# ML estimates for real and hypothetical materials

When GaNi$_2$Lu$_2$Ge$_3$ (space group Amm2) is calculated with ML-r2SCAN meta-GGA, the optical absorption per unit volume of a small spherical particle in water between 700 and 1350 nm is 5.68 μm²/μm³.
We ran ML-HSE06 hybrid DFT on Cs2CaNb6Cl18 (space group Cm) and found that its estimated E$_g$ (direct) is 1.44 eV.
When InGaCu$_2$S$_4$ (space group I$\bar{4}$2m) is calculated with ML-r2SCAN meta-GGA, the in-plane (ab) electron effective mass is 0.134 m₀.
We ran ML-r2SCAN+rVV10, against HSE06's band edges on Cu on the Ge site (CuGe) in PdGeS$_3$ (space group C2/m) and found that its energy separation between the deepest defect level and the nearest band edge is 0.94 eV.